Estimated by a model fitted to DFT

{"compound": "I4/mmm In(110) on Pnma TiSi(210)", "method": "estimated r2SCAN+rVV10", "work of separation [J/m²]": 1.44}
{"compound": "TiSi2 (021) [Cmcm] on a NiGe (101) substrate", "method": "estimated r2SCAN+rVV10", "work of separation [J/m²]": 2.96}
{"compound": "Mn2Au (001) on a MgSb2O6 (001) substrate", "method": "estimated r2SCAN+rVV10", "remark": "this method failed a lab check: work of separation", "work of separation [J/m²]": 4.03}
{"compound": "RhTe (10-10) on an orthorhombic SrZrO3 (010) substrate", "method": "estimated r2SCAN+rVV10", "remark": "this method failed a lab check: work of separation", "work of separation [J/m²]": 0.52}
{"compound": "CoSi (100) on a RuAl (110) substrate", "method": "estimated r2SCAN+rVV10", "work of separation [J/m²]": 4.15}
{"compound": "Al (100) on an Y3Ge5 (010) substrate", "method": "estimated r2SCAN+rVV10", "work of separation [J/m²]": 1.67}
{"compound": "DyH2 (111) on a trigonal SiO2 (10-10) substrate", "method": "estimated r2SCAN+rVV10", "remark": "this method failed a lab check: work of separation", "work of separation [J/m²]": 2.73}
{"compound": "Mo2N (001) on a NaMgAs (001) substrate", "method": "estimated r2SCAN+rVV10", "remark": "this method failed a lab check: work of separation", "work of separation [J/m²]": 0.86}
{"compound": "R-3m Ba3As2O8(0001) on P3121 BaZnO2(0001)", "method": "estimated r2SCAN+rVV10", "work of separation [J/m²]": 1.12}
{"compound": "ZrPtGe (100) on a KZnF3 (110) substrate", "method": "estimated r2SCAN+rVV10", "remark": "this method failed a lab check: work of separation", "work of separation [J/m²]": 2.13}
{"compound": "Cd (0001) on a ZrSiSe (001) substrate", "method": "estimated r2SCAN+rVV10", "work of separation [J/m²]": 0.52}
{"compound": "Li2Se (111) on a CaZn2As2 (0001) substrate", "method": "estimated r2SCAN+rVV10", "work of separation [J/m²]": 0.97}
{"compound": "AlPO4 (10−12) with an AgMg (110) overlayer", "method": "estimated r2SCAN+rVV10", "remark": "this method failed a lab check: a work of adhesion's change between two substrates", "work of separation [J/m²]": 0.78}
{"compound": "Fm-3m TaC(100) on P21/c Ba2Bi2O5(011)", "method": "estimated r2SCAN+rVV10", "remark": "this method failed a lab check: work of separation", "work of separation [J/m²]": 1.2}
{"compound": "MoSe2 (0001) on a CaNb2O4 (010) substrate", "method": "estimated r2SCAN+rVV10", "work of separation [J/m²]": 0.97}
{"compound": "WB2 (0001) on a Ru5Si3 (010) substrate", "method": "estimated r2SCAN+rVV10", "work of separation [J/m²]": 5.43}
{"compound": "Hf3Ge (100) on a TbMg (100) substrate", "method": "estimated r2SCAN+rVV10", "work of separation [J/m²]": 2.96}
{"compound": "TiN (100) on a PbTe (110) substrate", "method": "estimated r2SCAN+rVV10", "remark": "this method failed a lab check: work of separation", "work of separation [J/m²]": 0.68}
{"compound": "Mo3Si (100) on a hexagonal CdS (10-10) substrate", "method": "estimated r2SCAN+rVV10", "remark": "this method failed a lab check: work of separation", "work of separation [J/m²]": 1.9}
{"compound": "Tb (10-10) on an YCu5 (10-10) substrate", "method": "estimated r2SCAN+rVV10", "work of separation [J/m²]": 2.84}
{"compound": "LaSF (001) on a ZnV2O6 (10-1) substrate", "method": "estimated r2SCAN+rVV10", "work of separation [J/m²]": 0.36}
{"compound": "NbRh3 (100) on a TaO2 (110) substrate", "method": "estimated r2SCAN+rVV10", "work of separation [J/m²]": 2.64}
{"compound": "I4/mmm TiGa3(001) on P21212 Pd7Se4(100)", "method": "estimated r2SCAN+rVV10", "work of separation [J/m²]": 2.67}
{"compound": "PaIr3 (111) on a TiC (100) substrate", "method": "estimated r2SCAN+rVV10", "work of separation [J/m²]": 2.83}